Actually the ML-estimated band gap E_g of La2CsAsS7 [C2/c] is 2.46 eV.
Actually the ML-estimated band gap E_g of HfS1.8Te0.2 is 1.33 eV.
Actually the ML-estimated band gap E_g of H6Pt0.77Cu0.23N2Cl2 is 1.94 eV.
Actually the ML-estimated band gap E_g of KB3SiO7 is 7.09 eV.